Predictions of a model fitted to DFT for known or invented materials (not simulated directly):

At the ML-r²SCAN+rVV10 level, Sr₃Ti₂O₇ (001) deposited on MgB₂ (10-11) (remark: this method failed a lab check) shows a work of separation of 1.23 J/m2. At the ML-r²SCAN+rVV10 level, HgF₂ (110) deposited on Bi₂GeTe₄ (0001) (remark: this method failed a lab check) shows a work of separation of 0.53 J/m2. At the ML-r²SCAN+rVV10 level, Fm-3m Ni(100) on F-43m BN(100), fit 2 (remark: this method failed a lab check) shows a work of separation of 3.92 J/m2. According to ML-r²SCAN+rVV10, Ho₂O₂Se (01-11) deposited on BAsO₄ (100) (remark: this method failed a lab check) has a work of separation of 0.51 J/m2.